Estimated by a model fitted to DFT

Be(0001)/BiPO4(0001) interface; estimated r2SCAN+rVV10 (remark: this method failed a lab check: work of separation); work of separation 1.27 J m⁻²
Hf3AlN(021)/CaCN2(01-12) interface; estimated r2SCAN+rVV10 (remark: this method failed a lab check: work of separation); work of separation 1.05 J m⁻²
LuRh2(110)/Ti5Al2C3(0001) interface; estimated r2SCAN+rVV10; work of separation 4.58 J m⁻²
R32 Ni3Se2(11-20) on Pmc21 AlInN2(100) [wurtzite (11-20)]; estimated r2SCAN+rVV10 (remark: this method failed a lab check: work of separation); work of separation 2.58 J m⁻²
Ba2ZnSb2(110)/AgInS2(101) interface; estimated r2SCAN+rVV10; work of separation 0.9 J m⁻²
Cr3C2(001)/ZnAl2Se4(100) interface; estimated r2SCAN+rVV10 (remark: this method failed a lab check: work of separation); work of separation 1.59 J m⁻²
Pm-3n V3Sb(111) on Im-3m Na(111); estimated r2SCAN+rVV10; work of separation 1.19 J m⁻²
Nb6C5(11-1)/AcH2(110) interface; estimated r2SCAN+rVV10; work of separation 1.9 J m⁻²
CaCrO4(110)/trigonal La2O3(0001) interface; estimated r2SCAN+rVV10; work of separation 0.63 J m⁻²
CuAu(101) on Ti-ended Ti3SiC2(0001) (312 MAX structure); estimated r2SCAN+rVV10 (remark: this method has passed no lab check, and failed one on pairs that react); work of separation 3.99 J m⁻²
CuRhO2(01-12)/NbFeSb(110) interface; estimated r2SCAN+rVV10; work of separation 2.81 J m⁻²
ZrIr3(100)/TiSi2(111) (Fddd) interface; estimated r2SCAN+rVV10; work of separation 5.15 J m⁻²
Sn(110)/LaSe(100) interface; estimated r2SCAN+rVV10; work of separation 1.25 J m⁻²
Nb3Sn(110)/Y3TaO7(100) interface; estimated r2SCAN+rVV10 (remark: this method failed a lab check: work of separation); work of separation 2.13 J m⁻²
TiSe(10-10)/AgSbF6(100) interface; estimated r2SCAN+rVV10 (remark: this method failed a lab check: work of separation); work of separation 0.67 J m⁻²
CuAu3(110)/InP(110) interface; estimated r2SCAN+rVV10 (remark: this method failed a lab check: work of separation); work of separation 1.86 J m⁻²
Rb2PtCl6(111)/InSe(0001) (P-6m2) interface; estimated r2SCAN+rVV10; work of separation 0.23 J m⁻²
P6/mmm YCo5(11-21) on I4/mcm CuAl2(211); estimated r2SCAN+rVV10; work of separation 3.7 J m⁻²
Hf5Te4(100)/Ti6Ge5(010) interface; estimated r2SCAN+rVV10; work of separation 1 J m⁻²
I41/amd Sn(101) on Fm-3m Co2MnSi(110); estimated r2SCAN+rVV10; work of separation 2.28 J m⁻²
YPt3(111)/tetragonal MoO2(101) interface; estimated r2SCAN+rVV10; work of separation 2.65 J m⁻²
Ag(110)/Cu2SiS3(010) interface; estimated r2SCAN+rVV10 (remark: this method failed a lab check: work of separation); work of separation 1.02 J m⁻²
TaSb2(001)/PdSb2(110) interface; estimated r2SCAN+rVV10; work of separation 2.29 J m⁻²
Nb2C(011)/NiAs(10-11) interface; estimated r2SCAN+rVV10; work of separation 2.89 J m⁻²